## stack of two InSiS3 monolayers
ML-r2SCAN+rVV10 results
remark: this method failed a lab check
work of separation: 0.24 J/m2

## TaTiMoSi6 (#3)
ML-r2SCAN results
predicted band-gap energy: 0.0 eV

## monolayer MoSi2N4/Pb(111) interface
ML-r2SCAN+rVV10 with HSE06 band edges results
remark: this method failed a lab check
electron barrier height: 0.1 eV

## stack of two CdI2O6 monolayers
ML-r2SCAN+rVV10 results
remark: this method failed a lab check
work of separation: 0.79 J/m2

## SrSi6 (#63)
ML-PBEsol results
bulk modulus B0: 77 GPa

## rock-salt LiF(100)/monoclinic HfZrO4(001) [ferroelectric hafnia (100)] stack
ML-r2SCAN+rVV10 results
remark: this method failed a lab check
work of separation: 0.9 J/m2

## Pd2TiIn (#225), neutral titanium-site vacancy, Ti-rich
ML-r2SCAN results
ΔEf: 1.5 eV

## HgCd3Se4 (P-43m)
ML-DD-RSH-CAM with spin-orbit coupling results
predicted band-gap energy: 1.3 eV

## LiLa2ClO6 (#225), (111) surface plane
ML-r2SCAN results
ionization potential (IP): 5.0 eV

## YTeBr (Pmmn)
ML-r2SCAN+rVV10 results
electron band mass: 0.8 m0

## crystalline TaV/a-ZrO2
ML-r2SCAN results
remark: a learned potential made the glass; this method failed a lab check
eWF: 3.7 eV

## ZrRu2/β-Ga2O3(100) interface
ML-r2SCAN with HSE06 band edges results
remark: this method failed a lab check
electron barrier height: 0.2 eV

## Cd16Be3NiS20 (#82)
ML-r2SCANh results
formation energy from the elements: -0.8 eV per atom

## Ta2TeSe8 (I422)
ML-HSE06 results
predicted band-gap energy: 0.0 eV

## a-La0.6Ta0.4O1.9 on a SiGe substrate
ML-r2SCAN with hybrid band edges results
remark: a learned potential made the glass; this method failed a lab check
ΔEc (La0.6Ta0.4O1.9 relative to SiGe): 2.1 eV

## BaCu2SnTa3S (#1)
ML-r2SCAN+rVV10 results
remark: without LO-TO splitting
highest phonon wavenumber at q = 0 (without LO–TO splitting): 354 cm-1